Estimated by a model fitted to DFT

1. α-Al2O3, Si replacing an Al atom beside substitutional Fe on the Al sublattice: ML-HSE06 (remark: shallow levels aren't counted) energy of the -2/-3 transition below the conduction band bottom 0.34 eV